HgPH5RuCO3 (P21/c), at 300 K; ML-r²SCAN; lattice thermal conductivity κ<sub>pure</sub> of isotopically pure material: 1.7 W/(m·K)
GdY<sub>2</sub>BSbRhO<sub>10</sub> (C2/c), at T = 300 K; ML-r2SCAN+U; lattice thermal conductivity κ<sub>pure</sub> of isotopically pure material: 4 W/(m·K)
Mg<sub>4</sub>Se<sub>3</sub>Te (Pmm2); ML-r2SCAN+rVV10; average lattice thermal conductivity κ<sub>L</sub> at room temperature without isotope scattering (Boltzmann transport equation, r2SCAN): 11 W/(m·K)
Cs<sub>3</sub>Rb<sub>3</sub>Cd<sub>2</sub>PbF<sub>13</sub> (P2<sub>1</sub>), at T = 300 K; ML-r²SCAN; lattice thermal conductivity κ<sub>pure</sub> of isotopically pure material: 0.6 W/(m·K)
LaCdGaTiO<sub>6</sub> (Pc), at T = 300 K; ML-r²SCAN; lattice thermal conductivity κ<sub>pure</sub> of isotopically pure material: 2.9 W/(m·K)
SrYAgTe<sub>3</sub> (P-1), at T = 300 K; ML-r2SCAN+rVV10; lattice thermal conductivity κ<sub>pure</sub> of isotopically pure material: 1.1 W/(m·K)
Ag2CdSiSe3S (Cm); ML-r²SCAN; average lattice thermal conductivity κ<sub>L</sub> at room temperature without isotope scattering (Boltzmann transport equation, r2SCAN): 0.5 W/(m·K)
BiAsO4 (I41/amd), at 300 K; ML-r²SCAN; lattice thermal conductivity κ<sub>pure</sub> of isotopically pure material: 2.9 W/(m·K)
Lu2O2Se (P-3m1), at 300 K; ML-r²SCAN; lattice thermal conductivity κ<sub>pure</sub> of isotopically pure material: 15 W/(m·K)
BaV8O21 (P-1), at 300 K; ML-r²SCAN; lattice thermal conductivity κ<sub>pure</sub> of isotopically pure material: 2.1 W/(m·K)
BeW<sub>6</sub>O<sub>12</sub> (R-3), at T = 300 K; ML-r²SCAN; lattice thermal conductivity κ<sub>pure</sub> of isotopically pure material: 16 W/(m·K)
Li2ZnSnS4 (C2/m), at 300 K; ML-r2SCAN+rVV10; lattice thermal conductivity κ<sub>pure</sub> of isotopically pure material: 6 W/(m·K)
B<sub>2</sub>AsP (R3m), temperature: 300; ML-r2SCAN+rVV10; average lattice thermal conductivity κ<sub>L</sub> at room temperature without isotope scattering (Boltzmann transport equation, r2SCAN): 305 W/(m·K)
Mg<sub>2</sub>SSe (Cm), at T = 300 K; ML-r2SCAN+rVV10; lattice thermal conductivity κ<sub>pure</sub> of isotopically pure material: 15 W/(m·K)
Mg<sub>2</sub>VCuO<sub>4</sub> (P-43m), temperature: 300; ML-r²SCAN; average lattice thermal conductivity κ<sub>L</sub> at room temperature without isotope scattering (Boltzmann transport equation, r2SCAN): 10 W/(m·K)
LaFe<sub>13</sub>Bi<sub>2</sub>O<sub>25</sub> (P2/m), at T = 300 K; ML-r2SCAN+U; lattice thermal conductivity κ<sub>pure</sub> of isotopically pure material: 3 W/(m·K)
Al<sub>4</sub>GeTe<sub>4</sub> (Pa-3); ML-r2SCAN+rVV10; average lattice thermal conductivity κ<sub>L</sub> at room temperature without isotope scattering (Boltzmann transport equation, r2SCAN): 7 W/(m·K)
Na<sub>5</sub>PaS<sub>5</sub> (C2/m); ML-r2SCAN+rVV10; average lattice thermal conductivity κ<sub>L</sub> at room temperature without isotope scattering (Boltzmann transport equation, r2SCAN): 2.9 W/(m·K)
MoSCl (F-43m), temperature: 300; ML-r2SCAN+rVV10; average lattice thermal conductivity κ<sub>L</sub> at room temperature without isotope scattering (Boltzmann transport equation, r2SCAN): 8 W/(m·K)
AgPtIO<sub>6</sub> (P-31c), temperature: 300; ML-r2SCAN+rVV10; average lattice thermal conductivity κ<sub>L</sub> at room temperature without isotope scattering (Boltzmann transport equation, r2SCAN): 6 W/(m·K)
Cd<sub>7</sub>ZnTe<sub>8</sub> (P3<sub>2</sub>21), at T = 300 K; ML-r²SCAN; lattice thermal conductivity κ<sub>pure</sub> of isotopically pure material: 1.5 W/(m·K)
AgIn<sub>2</sub>PN<sub>4</sub> (Pmn2<sub>1</sub>); ML-r²SCAN; average lattice thermal conductivity κ<sub>L</sub> at room temperature without isotope scattering (Boltzmann transport equation, r2SCAN): 8 W/(m·K)
Ba2Bi2O2S3 (C2/m), at 300 K; ML-r²SCAN; lattice thermal conductivity κ<sub>pure</sub> of isotopically pure material: 1.6 W/(m·K)
Cs<sub>2</sub>PdSe<sub>16</sub> (P-4b2), temperature: 300; ML-r²SCAN; average lattice thermal conductivity κ<sub>L</sub> at room temperature without isotope scattering (Boltzmann transport equation, r2SCAN): 0.27 W/(m·K)
In<sub>4</sub>SnSb<sub>2</sub>Se (I-42m); ML-r2SCAN+rVV10; average lattice thermal conductivity κ<sub>L</sub> at room temperature without isotope scattering (Boltzmann transport equation, r2SCAN): 5 W/(m·K)
Zr3O4Te2 (I4/mmm), at 300 K; ML-r²SCAN; lattice thermal conductivity κ<sub>pure</sub> of isotopically pure material: 9 W/(m·K)
Al<sub>4</sub>As<sub>3</sub>P<sub>3</sub>O<sub>21</sub> (C2), at T = 300 K; ML-r²SCAN; lattice thermal conductivity κ<sub>pure</sub> of isotopically pure material: 4 W/(m·K)
Ca<sub>2</sub>Cr<sub>3</sub>Co<sub>5</sub>F<sub>26</sub> (P1), at T = 300 K; ML-r2SCAN+U; lattice thermal conductivity κ<sub>pure</sub> of isotopically pure material: 1.9 W/(m·K)
perovskite LaRhO<sub>3</sub>, at T = 300 K; ML-r2SCAN+U; lattice thermal conductivity κ<sub>pure</sub> of isotopically pure material: 6 W/(m·K)
Mg<sub>2</sub>SnGeSb<sub>4</sub> (I-4); ML-r²SCAN; average lattice thermal conductivity κ<sub>L</sub> at room temperature without isotope scattering (Boltzmann transport equation, r2SCAN): 8 W/(m·K)
LiNiAl<sub>3</sub>N<sub>4</sub> (I4<sub>1</sub>/a); ML-r²SCAN; average lattice thermal conductivity κ<sub>L</sub> at room temperature without isotope scattering (Boltzmann transport equation, r2SCAN): 15 W/(m·K)
BaSr<sub>2</sub>CaTe<sub>4</sub> (P2/m), at T = 300 K; ML-r2SCAN+rVV10; lattice thermal conductivity κ<sub>pure</sub> of isotopically pure material: 5 W/(m·K)